Q: What does ML-r²SCAN+rVV10 give for a Pt(110) contact to MoSi$_2$N$_4$ monolayer?
A: The work of adhesion W$_{adh}$ for rigid separation is 0.72 J m⁻².

Task: estimate the ML-r²SCAN+rVV10 result for amorphous 62.6SrO-27.5HfO$_2$-9.9Al$_2$O$_3$ (mol%) (remark: a learned potential made the glass).
Answer: Young's modulus of elasticity 75 GPa

Task: estimate the ML-r²SCAN on a learned potential's paths result for interstitial Sc diffusion in BiScTe$_3$ (No. 161) (ion charge: 3, path: the easiest).
Answer: migration energy barrier 1.40 eV

Task: estimate the ML-DFT (r2SCAN) result for amorphous 48.2SnO$_2$-18.7P$_2$O$_5$-31.3GeO$_2$-1.8In$_2$O$_3$ (mol%) (remark: a learned potential made the glass).
Answer: dielectric constant κ (static) 8.7